Surrogate-model predictions

[estimated HSE06] HfO2 [Pca21], interstitial Li next to interstitial O: pair binding energy (positive if bound) for Li_i^+ + O_i^2- ⇌ (Li_i-O_i)^- = 0.77 eV